# Surrogate-model predictions (not simulated directly)

glassy Si0.56Ca0.38Mg0.06O1.56 was studied in ML-r2SCAN (remark: a learned potential made the glass), where its static relative permittivity ε_r equals 7.8. glassy Hf0.51Te0.16Se0.33 was studied in ML-r2SCAN (remark: a learned potential made the glass), where its static relative permittivity ε_r equals 18.8. Within ML-r2SCAN, glassy Mg0.75Te0.25O1.25 (remark: a learned potential made the glass) is found to have a static relative permittivity ε_r of 12.2. Within ML-r2SCAN, amorphous Si63Al31Ge6 oxide (remark: a learned potential made the glass) is found to have a static relative permittivity ε_r of 4.81. glassy Ge0.3As0.28Se0.42 was studied in ML-r2SCAN (remark: a learned potential made the glass), where its static relative permittivity ε_r equals 13.4. Within ML-r2SCAN, glassy H-N-B-Si (29 at.% N, 27 at.% B and 15 at.% Si, balance H, 1.967 g/cc) (remark: a learned potential made the glass) is found to have a static relative permittivity ε_r of 6.22. glassy Ti0.62Ta0.28Al0.05Zr0.05O2.115 was studied in ML-r2SCAN (remark: a learned potential made the glass), where its static relative permittivity ε_r equals 24.7. Within ML-r2SCAN, glassy Si0.64Ba0.24K0.12O1.58 (remark: a learned potential made the glass) is found to have a static relative permittivity ε_r of 7.7.